Estimated by a model fitted to DFT

SiC (F-43m), bismuth migration by the interstitial mechanism, 3C, charge +1 | estimated r2SCAN | long-range migration barrier 2.08 eV
polar orthorhombic HfO2, complex of a Sc_Hf substitution and Ta in place of one Hf atom | ML-predicted HSE06 | energy released by the reaction Sc_Hf(-1) + Ta_Hf(+1) → Sc_Hf–Ta_Hf(0) 0.26 eV
α-Al2O3, substitutional Ca on the Al site adjacent to Sn on the Al sublattice | ML-HSE06 | energy lowering upon pairing, Ca_Al(0) + Sn_Al(+1) → Ca_Al–Sn_Al(+1) 0.29 eV